Surrogate-model predictions

1. rhombohedral PdCoO2(01-15)/hexagonal MnTe(0001): ML-predicted r2SCAN+rVV10 (remark: this method failed a lab check: work of separation) work of separation 1.47 J/m²
2. TaN(11-20) [P-62m]/proustite Ag3AsS3(11-20): ML-predicted r2SCAN+rVV10 (remark: this method failed a lab check: work of separation) work of separation 0.69 J/m²